Estimated by a model fitted to DFT

[ML-predicted r²SCAN+rVV10] C15 YRh2(111) deposited on cubic SrSe(100) (remark: this method failed a lab check: work of separation): work per unit area to separate the interface into two free surfaces = 1.42 J/m²
[ML-predicted r²SCAN+rVV10] P63/mmc GaS(0001) on Fm-3m NaI(100): work per unit area to separate the interface into two free surfaces = 0.19 J/m²
[ML-predicted r²SCAN+rVV10] tetragonal Sn(101) deposited on rhombohedral CaCO3(0001) (remark: this method failed a lab check: work of separation): work per unit area to separate the interface into two free surfaces = 0.36 J/m²
[ML-predicted r²SCAN+rVV10] L12 Ni3Si(111) deposited on cubic Na2Se(111) (remark: this method failed a lab check: work of separation): work per unit area to separate the interface into two free surfaces = 0.7 J/m²
[ML-predicted r²SCAN+rVV10] orthorhombic Co2Si(100) deposited on orthorhombic TlAgTe(001) (remark: this method failed a lab check: work of separation): work per unit area to separate the interface into two free surfaces = 2.02 J/m²
[ML-predicted r²SCAN+rVV10] rhombohedral Ni3Se2(10-11) deposited on PuBr3-type DyCl3(001) (remark: this method failed a lab check: work of separation): work per unit area to separate the interface into two free surfaces = 0.38 J/m²
[ML-predicted r²SCAN+rVV10] cubic ScAl3(100) deposited on delafossite PtCoO2(0001): work per unit area to separate the interface into two free surfaces = 6.49 J/m²
[ML-predicted r²SCAN+rVV10] tetragonal Ba3In2O6(001) deposited on rhombohedral NdAlO3(11-20): work per unit area to separate the interface into two free surfaces = 0.97 J/m²
[ML-predicted r²SCAN+rVV10] perovskite KMgH3(110) deposited on orthorhombic Ca2SnO4(101): work per unit area to separate the interface into two free surfaces = 0.93 J/m²
[ML-predicted r²SCAN+rVV10] rhombohedral Y2C(0001) deposited on B2 ErMg(100): work per unit area to separate the interface into two free surfaces = 1.95 J/m²
[ML-predicted r²SCAN+rVV10] Fm-3m Ac(110) on P63/mmc AuSn(10-11): work per unit area to separate the interface into two free surfaces = 2.55 J/m²
[ML-predicted r²SCAN+rVV10] R-3m SmSI(0001) on P-3m1 Sm2O2Se(01-11): work per unit area to separate the interface into two free surfaces = 0.24 J/m²
[ML-predicted r²SCAN+rVV10] rock-salt NdS(100) deposited on C49 ZrSi2(001): work per unit area to separate the interface into two free surfaces = 1.4 J/m²
[ML-predicted r²SCAN+rVV10] monoclinic CuAl(10-1) deposited on tetragonal Pd4Se(100): work per unit area to separate the interface into two free surfaces = 4.21 J/m²
[ML-predicted r²SCAN+rVV10] cubic Si(110) deposited on rhombohedral PrAlO3(01-12): work per unit area to separate the interface into two free surfaces = 1.62 J/m²
[ML-predicted r²SCAN+rVV10] CuZn(110) on zircon-structured YVO4(110) (remark: this method failed a lab check: a work of adhesion's change between two substrates): reversible work per unit area to separate the interface into two free surfaces = 0.57 J/m²
[ML-predicted r²SCAN+rVV10] tetragonal Mn2Au(001) deposited on hexagonal Zr5Si3(10-10): work per unit area to separate the interface into two free surfaces = 3.24 J/m²
[ML-predicted r²SCAN+rVV10] P63/mmc MoS2(0001) on C2/m In2Ge2O7(110): work per unit area to separate the interface into two free surfaces = 0.34 J/m²
[ML-predicted r²SCAN+rVV10] bcc Ta(110) deposited on hexagonal Zn(0001): work per unit area to separate the interface into two free surfaces = 3.13 J/m²
[ML-predicted r²SCAN+rVV10] TiAl(101) on MnP-structured PtSi(210) (remark: this method has passed no lab check, and failed one on pairs that react): reversible work per unit area to separate the interface into two free surfaces = 3.1 J/m²
[ML-predicted r²SCAN+rVV10] tetragonal VNi3(001) deposited on body-centered tetragonal In(001): work per unit area to separate the interface into two free surfaces = 2.88 J/m²
[ML-predicted r²SCAN+rVV10] P63/mmc Ta4AlC3(0001) on P-3m1 Co2AlSi2(01-11): work per unit area to separate the interface into two free surfaces = 4.41 J/m²
[ML-predicted r²SCAN+rVV10] R-3m NaLuS2(10-14) on Pbca PdS2(001): work per unit area to separate the interface into two free surfaces = 0.56 J/m²
[ML-predicted r²SCAN+rVV10] FeB-type ZrGe(110) deposited on orthorhombic CrB(111): work per unit area to separate the interface into two free surfaces = 2.71 J/m²
[ML-predicted r²SCAN+rVV10] cuprite Cu2O(110) deposited on tetragonal CuInSe2(110): work per unit area to separate the interface into two free surfaces = 1.28 J/m²
[ML-predicted r²SCAN+rVV10] R-3m HgIn(10-14) on Fm-3m LiCl(100) (remark: this method failed a lab check: work of separation): work per unit area to separate the interface into two free surfaces = 0.29 J/m²
[ML-predicted r²SCAN+rVV10] cubic NaCl(110) deposited on orthorhombic Sr2Nb2O7(010): work per unit area to separate the interface into two free surfaces = 0.68 J/m²
[ML-predicted r²SCAN+rVV10] P-6m2 TaN(10-11) on P-4m2 Ga2AsP(100) [zincblende (110)] (remark: this method failed a lab check: work of separation): work per unit area to separate the interface into two free surfaces = 2.76 J/m²
[ML-predicted r²SCAN+rVV10] tetragonal TiH2(101) deposited on cubic GaP(110) (remark: this method failed a lab check: work of separation): work per unit area to separate the interface into two free surfaces = 1.15 J/m²
[ML-predicted r²SCAN+rVV10] I4/mcm Ta2B(001) on C2/c NdB3O6(10-1) (remark: this method failed a lab check: work of separation): work per unit area to separate the interface into two free surfaces = 1.81 J/m²
[ML-predicted r²SCAN+rVV10] C15 ZrW2(110) deposited on rutile IrO2(101): work per unit area to separate the interface into two free surfaces = 5.19 J/m²
[ML-predicted r²SCAN+rVV10] P-6m2 MoC(11-20) on R-3m B6O(01-12) (remark: this method failed a lab check: work of separation): work per unit area to separate the interface into two free surfaces = 4.67 J/m²